{"formula": "Sb4 Sc5 Se1", "sg": "#87", "xc": "ML-r2SCAN+rVV10", "K0 [GPa]": 75}
{"formula": "In2 Mg4 Pd3 Sc1", "sg": "#146", "xc": "ML-r2SCAN", "K0 [GPa]": 80}
{"formula": "B2 Cd1 O4", "sg": "#122", "xc": "ML-r2SCAN", "K0 [GPa]": 197}
{"formula": "GdLa2Au2", "sg": "P4/mbm", "xc": "ML-r2SCAN", "K0 [GPa]": 62}
{"formula": "H13 Sr2 Ta4", "sg": "#216", "xc": "ML-r2SCAN", "K0 [GPa]": 112}
{"formula": "La1 Na1 S6 Sb2", "sg": "#163", "xc": "ML-r2SCAN+rVV10", "K0 [GPa]": 29.9}
{"formula": "Na2Ba2(O2)3", "sg": "P21/c", "xc": "ML-r2SCAN", "K0 [GPa]": 59}
{"formula": "Au1 Ga1 Sc1", "sg": "#187", "xc": "ML-r2SCAN", "K0 [GPa]": 110}